Surrogate-model predictions

## ZrO2, Ru interstitial, q = +2, monoclinic
ML-r2SCAN results
kinetic barrier to long-range diffusion: 3.47 eV

## BN, +2 state of the Be interstitial, zinc-blende
ML-r2SCAN results
diffusion barrier: 1.69 eV

## ZnSe (F-43m), Hf migration by the interstitial mechanism, zinc-blende, charge 0
ML-predicted HSE06 results
migration enthalpy: 1.33 eV

## Sc2O3 (Ia-3), Fe in interstitial configuration in charge state +3, bixbyite
surrogate r2SCAN results
migration barrier: 1.62 eV

## 3C-SiC, interstitial Mo atoms in charge state +2
ML-r2SCAN results
migration barrier: 2.43 eV

## CaF2 (Fm-3m), Ba migration by the interstitial mechanism, fluorite-type, charge +2
ML-estimated r2SCAN results
kinetic barrier to long-range diffusion: 2.32 eV

## wurtzite BeO, +2 state of the interstitial Mo atom
surrogate r2SCAN results
rate-limiting migration barrier: 2.24 eV

## C, Zn on interstitial sites in charge state 0, diamond-cubic
estimated HSE06 results
migration barrier: 2.4 eV

## zinc-blende BAs, Hf_i^0
ML-estimated r2SCAN results
kinetic barrier to long-range diffusion: 1.96 eV

## rutile GeO2, Co on interstitial sites carrying total charge +2
estimated HSE06 results
diffusion barrier: 0.42 eV

## MoS2 (P63/mmc), diffusing Cl interstitials with charge +1, bulk 2H
ML-predicted r2SCAN results
diffusion barrier: 0.69 eV

## garnet Y3Al5O12, S interstitial in the +2 charge state
ML-predicted r2SCAN results
energy barrier for diffusion (excluding formation): 1.24 eV